A fitted model's guesses.

[ML-r2SCAN shifted to the HSE06 gap] CaKPO4 (P21): refractive index at 589 nm for light polarized along c = 1.58
[ML-r2SCAN] tetragonal Ni2IrPt (P4/mmm): ε″ (interband, 2 eV) = 28.6